Task: estimate the ML-r2SCAN result for cubic Ni2LiSi (Fm-3m).
Answer: ε2 at 5 eV excluding the intraband (Drude) term 6.41

Q: What does ML-r2SCAN give for hexagonal MgPdTh (P-62m)?
A: The ε2 at 5 eV excluding the intraband (Drude) term is 7.31.

Task: estimate the ML-r2SCAN result for orthorhombic Ga5NiSr2Si (Pmmm).
Answer: ε2 at 5 eV excluding the intraband (Drude) term 6.89

Task: estimate the ML-r2SCAN result for monoclinic Rh18RuNi2Zn3 (C2/m).
Answer: ε2 at 5 eV excluding the intraband (Drude) term 4.97

Q: What does ML-r2SCAN give for orthorhombic Sc5La2As2 (Immm)?
A: The ε2 at 5 eV excluding the intraband (Drude) term is 7.15.

Task: estimate the ML-r2SCAN result for Gd2CoSn4 (Pnma).
Answer: ε2 at 5 eV excluding the intraband (Drude) term 9.2

Task: estimate the ML-r2SCAN result for triclinic ZrHf3Si4 (P-1).
Answer: ε2 at 5 eV excluding the intraband (Drude) term 11.4

Task: estimate the ML-r2SCAN result for AlSi2 (P6422).
Answer: ε2 at 5 eV excluding the intraband (Drude) term 11.6

Task: estimate the ML-r2SCAN result for tetragonal Pb2Ta5Si (I4/mcm).
Answer: ε2 at 5 eV excluding the intraband (Drude) term 12.9

Q: What does ML-r2SCAN+rVV10 give for rhombohedral LaBi2Ti2 (R-3m)?
A: The ε2 at 5 eV excluding the intraband (Drude) term is 9.7.

Q: What does ML-r2SCAN give for monoclinic CaP5 (P2_1/m)?
A: The ε2 at 5 eV excluding the intraband (Drude) term is 12.0.

Task: estimate the ML-r2SCAN result for Ba2In2BrF3 (Cmcm).
Answer: ε2 at 5 eV excluding the intraband (Drude) term 2.00

Task: estimate the ML-r2SCAN result for CuPdTe (P63/mmc).
Answer: ε2 at 5 eV excluding the intraband (Drude) term 7.32

Task: estimate the ML-r2SCAN result for tetragonal AuAg2Zr (I-4m2).
Answer: ε2 at 5 eV excluding the intraband (Drude) term 9.2

Task: estimate the ML-r2SCAN result for tetragonal Zr5B2As (I4/mcm).
Answer: ε2 at 5 eV excluding the intraband (Drude) term 10.1

Task: estimate the ML-r2SCAN result for orthorhombic AcSb2S (Cmcm).
Answer: ε2 at 5 eV excluding the intraband (Drude) term 8.47

Q: What does ML-r2SCAN give for monoclinic AlAu3La3 (C2/m)?
A: The ε2 at 5 eV excluding the intraband (Drude) term is 7.63.

Task: estimate the ML-r2SCAN+rVV10 result for CaAlSb2 (I-42d).
Answer: ε2 at 5 eV excluding the intraband (Drude) term 8.7

Q: What does ML-r2SCAN+U give for tetragonal RuMn2LaBa3O10 (I4mm)?
A: The ε2 at 5 eV excluding the intraband (Drude) term is 2.36.

Task: estimate the ML-r2SCAN result for tetragonal Pt5YCa4 (P4/mmm).
Answer: ε2 at 5 eV excluding the intraband (Drude) term 5.85

Q: What does ML-r2SCAN give for cubic Ga7Pd (Fm-3m)?
A: The ε2 at 5 eV excluding the intraband (Drude) term is 3.10.

Q: What does ML-r2SCAN give for Nb5Ru6Ca (Immm)?
A: The ε2 at 5 eV excluding the intraband (Drude) term is 14.0.

Task: estimate the ML-r2SCAN result for monoclinic Er4Al3ReGe6Ir8 (Pm).
Answer: ε2 at 5 eV excluding the intraband (Drude) term 10.0

Q: What does ML-r2SCAN give for orthorhombic Sn4Al3Nb12Sc2Hf (Pmmm)?
A: The ε2 at 5 eV excluding the intraband (Drude) term is 9.8.